Machine-learning estimates, not calculations

Compound  Functional  Remark  Ideal work of separation [J/m²]
Fm-3m InTe(100) on Pm-3m LaPb3(100)  ML-predicted r²SCAN+rVV10  -  1.2
α-Pt$_2$Si(100)/tetragonal CsAgO(100)  ML-predicted r²SCAN+rVV10  this method failed a lab check: work of separation  1.4
Cmcm SrSn(111) on Pm-3m NdCd(110)  ML-predicted r²SCAN+rVV10  -  1.5
Pnma Sr2Sn(001) on I-42d CdSiAs2(110)  ML-predicted r²SCAN+rVV10  -  1.1
cubic YPt$_3$(100)/fcc Cu(111)  ML-predicted r²SCAN+rVV10  -  3.7
cubic Pd$_3$Sn(100)/antiperovskite Na$_3$OCl(100)  ML-predicted r²SCAN+rVV10  this method failed a lab check: work of separation  1.3
trigonal Ta$_2$C(10$\bar{1}$0)/orthorhombic Zr$_2$Se(010)  ML-predicted r²SCAN+rVV10  -  4.4
body-centered tetragonal In(001)/orthorhombic BaTiO$_3$(100)  ML-predicted r²SCAN+rVV10  this method failed a lab check: work of separation  0.7
hexagonal Cd(0001)/hexagonal BaAg$_5$(0001)  ML-predicted r²SCAN+rVV10  -  1.6
P63/mmc Sm(0001) on C2/m Nb6C5(110)  ML-predicted r²SCAN+rVV10  -  3.4
hexagonal Be(0001)/hexagonal ZnO(0001)A  ML-predicted r²SCAN+rVV10  this method failed a lab check: work of separation  2.6
AlB2-type YSi$_2$(11$\bar{2}$0)/tetragonal Dy$_2$O$_2$Te(102)  ML-predicted r²SCAN+rVV10  this method failed a lab check: work of separation  1.1
Fd-3m LiZn(100) on Pm-3m HoTl(100)  ML-predicted r²SCAN+rVV10  -  1.9
hexagonal AuSn(0001)/trigonal Sc$_2$C(0001)  ML-predicted r²SCAN+rVV10  -  2.8
hexagonal ZrNi$_3$(10$\bar{1}$1)/monoclinic Ni$_3$Sn$_4$(100)  ML-predicted r²SCAN+rVV10  -  3.7
hexagonal Nb$_4$AlC$_3$(0001)/trigonal CaMg$_2$Sb$_2$(10$\bar{1}$1)  ML-predicted r²SCAN+rVV10  this method failed a lab check: work of separation  1.8
cubic Si(110)/cubic KMgF$_3$(100)  ML-predicted r²SCAN+rVV10  -  0.3
Ba(110) deposited on lithium metasilicate-structured Li$_2$SiO$_3$(100)  ML-predicted r²SCAN+rVV10  this method failed a lab check: a work of adhesion's change between two substrates  0.4
orthorhombic BeSiN$_2$(010)/monoclinic TiS$_3$(10$\bar{1}$)  ML-predicted r²SCAN+rVV10  -  0.4
β-Mo$_2$N(001)/rhombohedral MoB$_2$(10$\bar{1}$4)  ML-predicted r²SCAN+rVV10  -  3.5
Fm-3m Cu(110) on I4/mcm Zr2Si(101)  ML-predicted r²SCAN+rVV10  -  3.3
tetragonal SnF$_4$(001)/tetragonal ZnGa$_2$Te$_4$(100)  ML-predicted r²SCAN+rVV10  -  0.2
rhombohedral Bi$_3$Se$_4$(0001)/tetragonal CrO$_2$(100)  ML-predicted r²SCAN+rVV10  -  0.6
Pnma GeS(100) on P42/mnm MgH2(101)  ML-predicted r²SCAN+rVV10  -  0.4
half-Heusler VFeSb(110)/tetragonal ZnSnAs$_2$(110)  ML-predicted r²SCAN+rVV10  -  2.4
cubic SrHg(111)/SnSe(100) (Pnma)  ML-predicted r²SCAN+rVV10  this method failed a lab check: work of separation  0.9
hexagonal Ti$_2$GaC(10$\bar{1}$0)/rock-salt PaN(111)  ML-predicted r²SCAN+rVV10  -  2.5
Rh(001) deposited on Re-terminated rhenium diboride-structured ReB$_2$(0001)  ML-predicted r²SCAN+rVV10  this method has passed no lab check, and failed one on pairs that react  6
Sb(0001) deposited on scheelite-structured CaWO$_4$(001)  ML-predicted r²SCAN+rVV10  this method failed a lab check: a work of adhesion's change between two substrates  0.3
P4/mmm CoPt(001) on I-42m Cu2ZnGeS4(001)  ML-predicted r²SCAN+rVV10  this method failed a lab check: work of separation  2.4
monoclinic Ga$_4$GeO$_8$(001)/orthorhombic Rb$_2$S$_3$(110)  ML-predicted r²SCAN+rVV10  -  0.8
orthorhombic Ni$_3$B(010)/cubic NbN(100)  ML-predicted r²SCAN+rVV10  -  3.4